Machine-learning estimates, not calculations

| Formula | Functional | Remark | Work of separation [J/m²] |
|---|---|---|---|
| cubic V₃Si(110) on top of cubic LaSn₃(100) | surrogate r2SCAN+rVV10 | - | 3.13 |
| L12 CuAu₃(100) on top of tetragonal V₈N(100) | surrogate r2SCAN+rVV10 | - | 4.18 |
| TiSi₂(021) [Cmcm] on top of marcasite-type NiSb₂(010) | surrogate r2SCAN+rVV10 | - | 1.57 |
| orthorhombic CaAg(001) on top of D03 Fe₃Si(110) | surrogate r2SCAN+rVV10 | - | 2.13 |
| hexagonal MoN(11-20) on top of monoclinic BiO₂(100) | surrogate r2SCAN+rVV10 | this method failed a lab check: work of separation | 3.93 |
| bcc W(110) on top of orthorhombic HfTe₅(010) | surrogate r2SCAN+rVV10 | - | 1.56 |
| hexagonal Nb₅N₆(0001) on top of MAX-phase V₂GaC(0001) | surrogate r2SCAN+rVV10 | - | 2.41 |
| bcc W(100) on top of orthorhombic PtSi(011) | surrogate r2SCAN+rVV10 | - | 4.32 |